Task: estimate the ML-r²SCAN+rVV10 result for rhombohedral indium monoselenide (0001)/zinc selenide (111)A (remark: this method failed a lab check).
Answer: work of separation 0.3 J/m²

Task: estimate the ML-r2SCAN result for Ca6Hf3TiGe2P12 [P-4m2].
Answer: bulk modulus 77 GPa

Q: What does ML-r²SCAN+rVV10 give for Sc5TeV4 [I4/m]?
A: The formation energy is -0.2 eV/atom.

Q: What does ML-HSE06 give for Al2O3-Y2O3-SiO2 glass (molar ratio 32.8:23.4:43.8) (remark: a learned potential made the glass)?
A: The predicted gap with tail states is 5.5 eV.

Task: estimate the ML-PBEsol result for the (100) surface of La6O8(O2) [P-1].
Answer: ionization potential 4.5 eV

Task: estimate the ML-r2SCAN result for a neutral copper vacancy in Cu3O4Sr [Cmmm] (Cu-rich).
Answer: formation energy 1.6 eV

Q: What does ML-r²SCAN with HSE06's shift give for HfO2-Al2O3-TiO2 glass (molar ratio 78.7:12.4:9) (remark: a learned potential made the glass; this method failed a lab check)?
A: The predicted Tauc gap is 4.4 eV.

Task: estimate the ML model of a dielectric-dependent hybrid+SOC result for Y0.5Bi0.5ScO3/silver tantalate on a (001) La0.5Bi0.5AlO3 substrate (remark: this method failed a lab check).
Answer: hole barrier from the first layer into the second 0.4 eV